# Output of a DFT surrogate for possibly hypothetical materials (not first-principles results)

[ML-r2SCAN] Tl3Sn/a-HfO2 stack (remark: a learned potential made the glass): rigid work of separation = 0.30 J/m²
[ML-r2SCAN] largely disordered BaLa/a-Al2O3 stack, interfacial oxygen 4.5 nm⁻² (remark: a learned potential made the glass): rigid work of separation = 2.92 J/m²
[ML-r2SCAN] largely disordered Nb3Zr/a-HfO2 stack, interfacial oxygen 4.5 nm⁻² (remark: a learned potential made the glass): rigid work of separation = 3.19 J/m²
[ML-r2SCAN] largely disordered Ru3Sc on amorphous Al2O3 (remark: a learned potential made the glass): rigid work of separation = 3.68 J/m²